# Predictions of a model fitted to DFT

With ML-DFT (r2SCAN), we obtain for MgGeSe2O6 in Pnma, No. 62 an estimated bandgap energy of 3.57 eV.
With an ML model of a dielectric-dependent hybrid + SOC, we obtain for the SrHfO3–BaSnO3 heterointerface grown on SrSnO3(001) (remark: this method failed a lab check) a valence band lineup (first layer measured from the second layer) of 0.14 eV.